Wherever a method is named below, the value is a machine-learned estimate of what it would give, not a calculation or measurement. Some random noise has been added.

The relaxed work of adhesion obtained with ML-r2SCAN+rVV10 for CuAu(101)/Ru-terminated caesium chloride-type RuSi(111) with 0.25 ML of Si between film and substrate (remark: this method has passed no lab check, and failed one on pairs that react) is 2.6 J/m².
The ML-r2SCAN value of the work of separation (relaxed separated slabs minus the joined interface, per unit area, with the impurity on its preferred side) for W(110) in contact with rutile-type IrO2(100) across an interface containing 0.83 ML of H (remark: not checked against measurements) is 2.6 J/m².
For the relaxed separation energy per unit area for the Ag(111)/N-terminated ε-Fe2N-type Ta2N(-12-11) interface with 0.40 ML of O (remark: not checked against measurements), the ML-r2SCAN value is 1.0 J/m².
Entry for K(110) bonded to wurtzite-type GaN(10-10) with C at a dose of 3.9e14 cm^-2 in between (remark: not checked against measurements): ML-r2SCAN relaxed work of adhesion = 0.81 J/m².
Result for Fe(110) on fluorite-type SrF2(111) with S impurities at 2.3e14 cm⁻² between them (remark: this method failed a lab check: a work of adhesion's change between two substrates), ML-r2SCAN+rVV10 level, work of separation (relaxed, with the impurity staying on whichever surface gives the lower energy): about 0.3 J/m².
Result for the Cd(0001)/β-YF3-type YF3(010) junction incorporating O at a dose of 6.0e14 cm^-2 (remark: this method failed a lab check: a work of adhesion's change between two substrates), ML-r2SCAN+rVV10 level, relaxed separation energy per unit area: 0.78 J/m².
At the ML-r2SCAN+rVV10 level, the work of separation (relaxed, with the impurity staying on whichever surface gives the lower energy) for bixbyite-type Y2O3(110) covered first with Cl at a coverage of 0.25 ML and then with Cr(110) (remark: this method failed a lab check: a work of adhesion's change between two substrates) is 0.7 J/m².
For the Au(001)/C-terminated tungsten carbide-type WC(0001) interface with 6.8e14 atoms/cm² of O (remark: this method has passed no lab check, and failed one on pairs that react), the film-substrate work of separation (including relaxation, with the impurity remaining on the surface where it is more stable) at the ML-r2SCAN+rVV10 level of theory is 0.74 J/m².
The ML-r2SCAN+rVV10 result for the relaxed film-substrate work of separation of the NiAl(110)/FeB-type TiB(210) boundary decorated with 6.4 atoms of Al per square nanometre (remark: this method has passed no lab check, and failed one on pairs that react) is about 2.84 J/m².
If you need the relaxed work of separation (impurity left on the energetically preferred surface) for the Au(001)-on-CrB-type TaB(101) interface carrying an amount of O equivalent to 1.11 ML (remark: this method has passed no lab check, and failed one on pairs that react), ML-r2SCAN+rVV10 gives 0.5 J/m².
